Approximate values from a learned model.

| Formula | Method | Unrelaxed work of separation [J/m²] |
|---|---|---|
| Sb2Te3 monolayer in contact with Ta(110) | ML-r²SCAN+rVV10 | 4.02 |